Learned estimates of DFT results for real and hypothetical materials

Cr9Ge2O15(CH3)2(BO3) (space group P-1), (103) surface by ML-r²SCAN+U+rVV10 -> ionization potential (IP) 5.33 eV
SrPTe3 (space group P2_1/c), (010) surface by ML-r²SCAN -> ionization potential (IP) 5.34 eV